Estimates from a network trained on simulations for known or invented materials (not simulated directly):

[ML-r2SCAN] Pt6PdCr2Mn2Ti (P4/mmm, No. 123) (remark: without LO-TO splitting): highest-frequency Γ mode without LO–TO splitting = 258 1/cm
[ML-r2SCAN] Y4BeO7 (Cmcm, No. 63) (remark: without LO-TO splitting): highest-frequency Γ mode without LO–TO splitting = 857 1/cm
[ML-PBE0] Sr3Si2GeB6O18 (R-3, No. 148) (remark: without LO-TO splitting): highest-frequency Γ mode without LO–TO splitting = 1371 1/cm
[ML-r2SCAN] Zr5Sn3N (P63/mcm) (remark: without LO-TO splitting): highest-frequency Γ mode without LO–TO splitting = 501 1/cm
[ML-r2SCAN] Cd2Si2AsN3 (C2) (remark: without LO-TO splitting): highest-frequency Γ mode without LO–TO splitting = 839 1/cm
[ML-r2SCAN+rVV10] GdCsS2 (R-3m, No. 166) (remark: without LO-TO splitting): highest-frequency Γ mode without LO–TO splitting = 269 1/cm
[ML-r2SCAN] Ru3PdO8 (Immm, No. 71) (remark: without LO-TO splitting): highest-frequency Γ mode without LO–TO splitting = 708 1/cm
[ML-r2SCAN] TaSc12Bi11O48 (C2, No. 5) (remark: without LO-TO splitting): highest-frequency Γ mode without LO–TO splitting = 724 1/cm